These calculated values have been blurred a little, so none is exact.

With exchange and correlation described by approximate HSE06 hybrid DFT, the binding energy (positive if they attract) (Si_Ga(+1) + v_Ga(-3) → Si_Ga–v_Ga(-2)) for Si on Ga's site next to a vacancy of Ga in wurtzite GaN (P63mc) is 1.75 eV.
Density functional theory with approximate PBE0 puts the binding energy (positive if they attract) (Ga_In(0) + Zr_In(+1) → Ga_In–Zr_In(+1)) for gallium at the indium position neighboring zirconium at the indium position in bixbyite In2O3 (Ia-3, cubic) at -0.25 eV.
System: hafnium at the indium position neighboring tungsten at the indium position in InGaZnO4 (P2/m, monoclinic, an ordered alloy) (remark: Hf_In–W_In(+4) may not be converged; W_In(+3) may not be converged); functional: approximate HSE06 hybrid DFT; binding energy (positive if they attract) (Fermi level at the valence band's top): -0.93 eV.
For germanium at the aluminum position neighboring an aluminum vacancy defect in AlN (remark: v_Al can rearrange into a lower defect), the binding energy (positive if they attract) (Ge_Al(+1) + v_Al(-1) → Ge_Al–v_Al(0)) at the approximate HSE06 hybrid DFT level of theory is 0.87 eV.
In the case of aluminum at the zirconium position neighboring an oxygen vacancy defect in HfZrO4 (Pc, monoclinic, an ordered alloy), the binding energy (positive if they attract) (Al_Zr(-1) + v_O(0) → Al_Zr–v_O(-1)) from approximate HSE06 hybrid DFT is about 0.2 eV.
Checked the approximate HSE06 hybrid DFT binding energy (positive if they attract) (Fermi level at the valence band's top) for P on Si's site next to a vacancy of O in ZrSiO4 (I41/amd) and got -0.85 eV.
